Surrogate-model predictions

ML-r²SCAN+rVV10 gives rhombohedral Sb₂Te₂Se (0001) with an orthorhombic Si₂N₂O (100) overlayer a work of separation W_sep of 0.73 J/m2.

ML-r²SCAN+rVV10 gives R-3c LaCuO3(11-20) on Pm-3m HfRu(110) a work of separation W_sep of 4.83 J/m2.

ML-r²SCAN+rVV10 gives orthorhombic ZrO₂ (210) with a rhombohedral CdCN₂ (112̄0) overlayer a work of separation W_sep of 1.39 J/m2.

ML-r²SCAN+rVV10 predicts that Ibam V6Si5(011) on P-43m Cu3VS4(110) (remark: this method failed a lab check: work of separation) has a work of separation W_sep of 1.82 J/m2.

ML-r²SCAN+rVV10 predicts that tetragonal Mo₂B (101) with a cubic HfMo₂ (110) overlayer has a work of separation W_sep of 6.01 J/m2.

ML-r²SCAN+rVV10 gives cubic Li (111) with a cubic Nb₃Au (111) overlayer a work of separation W_sep of 2.26 J/m2.

ML-r²SCAN+rVV10 predicts that cubic NiMnSb (110) with a cubic LaPb₃ (100) overlayer has a work of separation W_sep of 1.6 J/m2.

ML-r²SCAN+rVV10 gives hexagonal CdS (0001)B with a cubic Nb (110) overlayer (remark: this method failed a lab check: work of separation) a work of separation W_sep of 3.04 J/m2.